compound & space group & theory & estimated E$_{gap}$ [eV] \\
\hline
Cs$_{2}$NaMoF$_{6}$ & Fm-3m & ML-HSE06 & 4.63 \\
LuOSe & C2/m & ML-HSE06 & 1.91 \\
CuGaSi2N4 & I-4 & ML-HSE06 & 3.21 \\
InSe5 & Cc & ML-HSE06 & 1.43 \\
α-In(IO$_{3}$)$_{3}$ & - & ML-HSE06 & 4.90 \\
Fr$_{3}$KBr$_{4}$ & Cmmm & ML-HSE06 & 5.03 \\
Se$_{15}$TiO$_{32}$ & Im-3m & ML-G0W0 with spin-orbit coupling & 4.23 \\
Na$_{4}$FeO$_{2}$F$_{3}$ & R-3m & ML-HSE06 & 3.71 \\
BiScIn$_{2}$O$_{6}$ & R3 & ML-HSE06 & 3.78 \\
YSAG (Y$_{3}$Sc$_{2}$Al$_{3}$O$_{12}$) & - & ML-G0W0 with spin-orbit coupling & 7.05 \\
PdTi$_{16}$V$_{7}$O$_{40}$ & P-1 & ML-HSE06 & 1.24 \\
Mn2CdSnBr8 & C2/m & ML-HSE06 & 3.26 \\
Ca$_{7}$GeGa$_{16}$Te$_{16}$Se$_{16}$ & C2 & ML-HSEsol & 2.08 \\
AlF$_6$InZn & P312 & ML-HSE06 & 4.99 \\
K2LaYTe4 & P2/m & ML-HSE06 & 2.06 \\
NSF & P2$_{1}$2$_{1}$2$_{1}$ & ML-GW (G0W0 from HSE06) & 6.68 \\
RaCdTe$_{2}$ & Pmn2$_{1}$ & ML-HSE06 & 1.71 \\
AgZn2GaS4 & I-42m & ML-G0W0 with spin-orbit coupling & 2.90 \\
Ti3WN6 & C2/m & ML-HSE06 & 1.17 \\
Ca$_{2}$SrO$_{3}$ & I-4 & ML-PBE0 & 5.59 \\
BeAl$_{4}$As$_{4}$Se & R3m & ML-DD-r2SCANH with spin-orbit coupling & 2.37 \\
Ta$_{2}$V$_{2}$Si$_{3}$B$_{3}$Ru$_{2}$ & Pc & ML-HSE06 & 0.00 \\
MgCr2Ti3(TaO4)6 & P1 & ML-HSE06 & 1.75 \\
C$_{13}$H$_{11}$NO$_{5}$ & P-1 & ML-HSE06 & 3.16 \\
CaAgAsS$_{3}$ & P2$_{1}$3 & ML-HSE06 & 3.34 \\
Np$_{2}$PuRhP$_{4}$ & P2/m & ML-HSE06 & 0.00 \\
Y$_{6}$Cd$_{3}$InClO$_{12}$ & P-3m1 & ML-DD-RSH-CAM with spin-orbit coupling & 3.09 \\
Si$_{8}$H$_{5}$AgO$_{4}$ & Pca2$_{1}$ & ML-HSE06 & 2.87 \\
Li$_{4}$Y$_{3}$SbS$_{8}$ & R-3m & ML-HSE06 & 2.32 \\
F$_{6}$CrN$_{5}$ & P6$_{3}$/mcm & ML-HSE06 & 4.89 \\
Pb$_{5}$Bi$_{17}$O$_{23}$(PO$_{4}$)$_{5}$ & Cm & ML-HSE06 & 3.54 \\
Cs$_{2}$Zr$_{4}$O$_{9}$ & R-3m & ML-HSE06 & 5.38 \\